Every entry in this file is a machine-learned estimate of what the listed functional would return, not a calculated or measured result. Some random noise has been added.

This section concerns Cd(0001) on lithium niobate-type LiNbO3(11-20) with 1/4 ML of boron between them (remark: this method failed a lab check: a work of adhesion's change between two substrates), whose relaxed work of adhesion in estimated r²SCAN+rVV10 is 0.33 J/m^2.
Here the interface segregation energy (referenced to the dopant inside the semiconductor, negative if the best interface site attracts it) for interstitial hydrogen where ZrSi meets Ge(111) (remark: an idealized interface) is given by estimated r²SCAN as about -1.0 eV.
The estimated r²SCAN functional places the interfacial segregation energy (energy at the preferred interface site, taking the semiconductor interior as zero) for aluminum at a site normally held by Ge at the Ge(001) face beneath a layer of a-SiO2 (remark: an idealized interface; a learned potential made the glass) at -2.5 eV.
Going by estimated r²SCAN, the segregation energy per atom (most stable interface position minus a position inside the semiconductor) for an interface between WP2 and Si(111) containing an interstitial zirconium atom (remark: an idealized interface) should be -3.0 eV.
In the estimated r²SCAN description of a substitutional germanium atom at an interface site in the PtGe/Si(001) stack (remark: an idealized interface), the minimum segregation energy (interface minus semiconductor interior, at the most favourable site) is 0.36 eV.
For a cluster of one B and three S substituted next to a vacancy in diamond cubic silicon, the total binding energy (energy released on assembling the neutral cluster from isolated neutral defects) expected from estimated HSE is 8.8 eV.
What does estimated HSE give for the complex binding energy (neutral defects, positive means attraction) of Cu on Y's site next to interstitial Pd in cubic Y2O3 (Ia-3)? 5.7 eV.
Result for a pair made of Zr at the Ge position and Na at the Si position (ZrGe–NaSi) in zinc-blende Si₀.₅Ge₀.₅ (ordered alloy), estimated HSE level, binding energy (positive if they attract) (between neutral defects): 2.52 eV.
For a system consisting of the Ag(111)/molybdenum disilicide-type WSi2(001) stack with an amount of chlorine equivalent to 0.92 ML between the layers (remark: not checked against measurements), the estimated r²SCAN interfacial work of separation (both surfaces relaxed, impurity retained by the one that binds it more strongly) is 1.51 J/m^2.
Estimated binding energy of the complex (neutral pair from neutral constituents, energy released on pairing) for a sulfur–silver defect pair (S_O–Agᵢ) in α-tin monoxide (estimated HSE): 0.6 eV.
Estimated r²SCAN interfacial work of separation (both surfaces relaxed, impurity retained by the one that binds it more strongly) for the Pb(001)/molybdenum disilicide-type WSi2(110) stack with boron at a coverage of 1.08 ML between the layers (remark: not checked against measurements): about 1.0 J/m^2.
